Compound & Symmetry & System & Method & Result \\
\hline
K$_2$Rb$_3$La$_3$Y$_2$O$_{10}$ & P1, triclinic & T = 300 K & ML-r2SCAN & isotopically pure lattice thermal conductivity 2.31 W/(m K) \\
CsAlAs2Se5 & P1 & at 300 K & ML-r2SCAN & isotopically pure lattice thermal conductivity 0.47 W/(m K) \\
Na$_2$SnSe$_3$ & Pmn2$_1$, orthorhombic & - & ML-r2SCAN & mean lattice thermal conductivity with one isotope of each element at 300 K by the Boltzmann equation in r2SCAN 0.80 W/(m K) \\
Ag$_3$TaSe$_4$ & P$\bar{4}$3m, cubic & - & ML-r2SCAN & mean lattice thermal conductivity with one isotope of each element at 300 K by the Boltzmann equation in r2SCAN 1.70 W/(m K) \\
Nd3AsTe3 & P1 & - & ML-r2SCAN & mean lattice thermal conductivity with one isotope of each element at 300 K by the Boltzmann equation in r2SCAN 1.90 W/(m K) \\
NaMgAs & P6$_3$/mmc, hexagonal & T = 300 K & ML-r2SCAN & isotopically pure lattice thermal conductivity 2.70 W/(m K) \\
Zn$_2$GaPN$_4$ & Pmn2$_1$, orthorhombic & - & ML-r2SCAN & mean lattice thermal conductivity with one isotope of each element at 300 K by the Boltzmann equation in r2SCAN 47 W/(m K) \\
KLaO$_2$ & R$\bar{3}$m, rhombohedral & T = 300 K & ML-r2SCAN & isotopically pure lattice thermal conductivity 4.7 W/(m K) \\